ML-r2SCAN+rVV10 gives ML palladium diselenide supported on copper(111) a Wad (unrelaxed) of 1.87 J m⁻².
ML-DFT-r2SCAN gives Gd2Hf3 in P2 a predicted band gap of 0.00 eV.
ML-r2SCAN, quasi-harmonic to first order predicts that CsHf6O2N7 in C2/m has a r²SCAN orientation-averaged coefficient of linear thermal expansion at room temperature of 6.5 ppm/K.
ML-r2SCAN+rVV10 predicts that glassy Sn–Ge–Te–S (7 at.% Sn, 38 at.% Ge, 30 at.% Te and 25 at.% S) (remark: a learned potential made the glass) has a Young's modulus E of 27.7 GPa.
ML-DFT-r2SCAN gives BaAc4P4S in I4/m a G-modulus of 38.7 GPa.
ML-DFT-HSE06 gives K2CeYSe4 in P2/m a predicted band gap of 2.81 eV.
ML-r2SCAN+U predicts that Fe2Ni3P2O13 in P-1 (remark: without LO-TO splitting) has an ω_max(Γ) of 1039 1/cm.
ML-DFT-r2SCAN gives the (110) face of Hf5ScSn2 in I4/mcm a surface energy γ of 1.60 J m⁻².
ML-DFT-HSE06 predicts that SrMgBe4P4 in I-4m2 has a predicted band gap of 1.19 eV.
ML-r2SCAN with HSE06's shift gives amorphous P52Si42Zr6 oxynitride with 44% N (remark: a learned potential made the glass; this method failed a lab check) a predicted optical band gap (Tauc) of 4.18 eV.
ML-r2SCANh gives CuGaTaS in R3m a predicted band gap of 0.00 eV.
ML-r2SCAN with hybrid band edges predicts that amorphous Al0.9Sc0.1O1.5 on monolayer MoTe2 (remark: a learned potential made the glass; this method failed a lab check) has a conduction band offset (Al0.9Sc0.1O1.5 relative to MoTe2) of 1.66 eV.
ML-DFT-r2SCAN gives Nb8ZnSn2SbC4 in P-6m2 a G-modulus of 83 GPa.
ML-r2SCAN+rVV10 predicts that As3P2H12BrN10 in P-1 has a hole effective mass mh* of 4.9 m0.
ML-DFT-r2SCAN gives RbHg2O2 in P-1 a static k value of 8.6.
ML-DFT-HSE06 predicts that the (001) face of Na2CuO2 in C2/m (from the bulk band edges) has an ionization potential (IP) of 3.20 eV.
ML-DFT-r2SCAN gives Sc10Al4O3 in Cmme a bulk elastic modulus of 97 GPa.
ML-DFT-r2SCAN predicts that La2Si2O7 in C2/m has a static k value of 10.2.
ML-DFT-r2SCAN predicts that the (100) face of Ba5Sn2O9 in C2/m has an ionization potential (IP) of 3.44 eV.
ML-r2SCAN+rVV10 predicts that the nickel(001)/orthorhombic perovskite-type lanthanum scandate (001) interface (remark: this method failed a lab check) has a reversible work per unit area to separate the interface into two free surfaces of 1.86 J m⁻².
ML-DFT-PBEsol predicts that La2PtSb2 in I-42d has a G-modulus of 34.1 GPa.
ML-DFT-HSE06 predicts that Tm8Lu23CrO48 in P2 (remark: 4f levels left out) has a predicted band gap of 4.84 eV.
ML-RPBE predicts that the (001) surface of SrAl2Zn2Ni10 in Pmmn has a N adsorption energy (RPBE) of -0.03 eV.
ML-DFT-r2SCAN predicts that the (001) surface of Y3Ag2 in Cmmm has a workfunction of 3.25 eV.